These calculated values have been blurred a little, so none is exact.

The approximate r2SCAN (Ansatz, relaxing) number for the segregation energy per defect of a Σ3(112) grain boundary in Cu with H in hole 1 and Si for its tight atom is about -0.33 eV.
Modelling crystalline Zr3HfN4 on amorphous ZrO2 (remark: a learned potential made the glass) with approximate DFT-r2SCAN, one finds that the unrelaxed work of separation is 2.31 J m⁻².
Density functional theory with approximate DFT-r2SCAN puts the free energy of solute segregation to grain boundaries for F-doped Al at 800 K at about -0.88 eV.
Note on a V2Ga5/AlGaAs2(110) stack (remark: this method failed its lab check): Schottky barrier Φp with approximate r2SCAN with HSE06 band edges is 0.9 eV.
For the unrelaxed work of separation of largely disordered Ni3Lu in contact with amorphous Al2O3, with 7 O/nm² at the interface (remark: a learned potential made the glass), approximate DFT-r2SCAN yields about 3.0 J m⁻².
